Formula; Theory; Remark; Result
non-crystalline strontium silicon yttrium oxynitride (Si/(Sr+Si+Y) = 0.31, Y/(Sr+Si+Y) = 0.05, N/(N+O) = 0.2); ML-r2SCAN; a learned potential made the glass; predicted gap with tail states 2.53 eV
non-crystalline silicon scandium titanium oxynitride (Sc/(Si+Sc+Ti) = 0.26, Ti/(Si+Sc+Ti) = 0.05, N/(N+O) = 0.37); ML-HSE06; a learned potential made the glass; predicted gap with tail states 3.65 eV
amorphous Mg38Si34Al21Ti7 oxide; ML-r2SCAN; a learned potential made the glass; predicted gap with tail states 3.49 eV
non-crystalline silicon yttrium strontium oxynitride (Y/(Si+Y+Sr) = 0.13, Sr/(Si+Y+Sr) = 0.11, N/(N+O) = 0.18); ML-r2SCAN; a learned potential made the glass; predicted gap with tail states 3.77 eV
non-crystalline Te0.41Ge0.3As0.22Sb0.07; ML-r2SCAN+D3; a learned potential made the glass; predicted gap without tail states 1.01 eV
non-crystalline Se0.66Si0.19As0.15; ML-r2SCAN+D3; a learned potential made the glass; predicted gap without tail states 1.99 eV
non-crystalline silicon magnesium oxynitride (Mg/(Si+Mg) = 0.3, N/(N+O) = 0.07); ML-HSE06; a learned potential made the glass; predicted gap with tail states 4.89 eV
amorphous Si-La-O (cation ratio Si:La = 98:2); ML-HSE06; a learned potential made the glass; predicted gap with tail states 6.26 eV
non-crystalline silicon titanium oxynitride (Ti/(Si+Ti) = 0.14, N/(N+O) = 0.3); ML-HSE06; a learned potential made the glass; predicted gap with tail states 3.13 eV
non-crystalline barium silicon magnesium oxynitride (Si/(Ba+Si+Mg) = 0.32, Mg/(Ba+Si+Mg) = 0.21, N/(N+O) = 0.23); ML-r2SCAN; a learned potential made the glass; predicted gap with tail states 2.45 eV
non-crystalline La0.57Si0.33Mg0.1O1.61; ML-HSE06; a learned potential made the glass; predicted gap with tail states 5.44 eV
amorphous Si54Al37Y6Ti3 oxynitride with 28% N; ML-HSE06; a learned potential made the glass; predicted gap with tail states 3.91 eV
a-Si17As14Te22Se47 (at.%); ML-HSE06; a learned potential made the glass; predicted gap without tail states 2.09 eV
non-crystalline Si0.69Ta0.31O2.16; ML-r2SCAN; a learned potential made the glass; predicted gap with tail states 4.17 eV
non-crystalline Te0.88S0.07Sb0.03Si0.02; ML-r2SCAN+D3; a learned potential made the glass; predicted gap without tail states 0.87 eV
non-crystalline Se0.48Ge0.2Si0.18Te0.14; ML-r2SCAN+D3; a learned potential made the glass; predicted gap without tail states 1.64 eV
a-Ge22Si14As10Se54 (at.%); ML-HSE06; a learned potential made the glass; predicted gap without tail states 2.20 eV
amorphous Si96Ti4 oxynitride with 23% N; ML-HSE06; a learned potential made the glass; predicted gap with tail states 3.58 eV
non-crystalline Te0.77Ga0.14Sb0.09; ML-r2SCAN+D3; a learned potential made the glass; predicted gap without tail states 0.91 eV
amorphous Si16Ge5Se53S26; ML-HSE06; a learned potential made the glass; predicted gap without tail states 2.73 eV
amorphous Ti64Ge36 oxide; ML-HSE06; a learned potential made the glass; predicted gap with tail states 4.14 eV
amorphous Si11As11Te60Se18; ML-HSE06; a learned potential made the glass; predicted gap without tail states 1.51 eV
non-crystalline Se0.31S0.3Si0.23As0.09Sb0.07; ML-r2SCAN+D3; a learned potential made the glass; predicted gap without tail states 2.21 eV
non-crystalline Ta0.62Al0.33Si0.05O2.15; ML-r2SCAN; a learned potential made the glass; predicted gap with tail states 3.70 eV
non-crystalline germanium lanthanum scandium oxynitride (La/(Ge+La+Sc) = 0.09, Sc/(Ge+La+Sc) = 0.08, N/(N+O) = 0.2); ML-HSE06; a learned potential made the glass; predicted gap with tail states 3.85 eV
non-crystalline Te0.62Ga0.22Al0.08Ge0.08; ML-r2SCAN+D3; a learned potential made the glass; predicted gap without tail states 1.19 eV
amorphous Si23Se77; ML-HSE06; a learned potential made the glass; predicted gap without tail states 2.68 eV
non-crystalline Sc0.34Se0.3Ge0.22Te0.14; ML-r2SCAN+D3; a learned potential made the glass; predicted gap without tail states 1.86 eV
non-crystalline silicon lanthanum scandium oxynitride (La/(Si+La+Sc) = 0.13, Sc/(Si+La+Sc) = 0.13, N/(N+O) = 0.23); ML-HSE06; a learned potential made the glass; predicted gap with tail states 4.58 eV
amorphous Si50Al30Ta20 oxide; ML-HSE06; a learned potential made the glass; predicted gap with tail states 4.99 eV
non-crystalline magnesium silicon strontium oxynitride (Si/(Mg+Si+Sr) = 0.37, Sr/(Mg+Si+Sr) = 0.2, N/(N+O) = 0.2); ML-HSE06; a learned potential made the glass; predicted gap with tail states 4.00 eV
non-crystalline As0.57Ge0.22S0.21; ML-r2SCAN+D3; a learned potential made the glass; predicted gap without tail states 1.39 eV